Machine-learning estimates, not calculations

P213 PtAl(100) on C2/m NbAs2(20-1) by estimated r²SCAN+rVV10 -> work of separation 2.05 J/m²
Cmcm HfGe2(021) on P4/mmm CuAu(001) by estimated r²SCAN+rVV10 -> work of separation 2.85 J/m²
Fm-3m Au(100) on Ia-3d Y3Al5O12(110) by estimated r²SCAN+rVV10 (remark: this method failed a lab check: work of separation) -> work of separation 1.2 J/m²
Fm-3m Ag(100) on Fd-3m SrPd2(100) by estimated r²SCAN+rVV10 -> work of separation 2.31 J/m²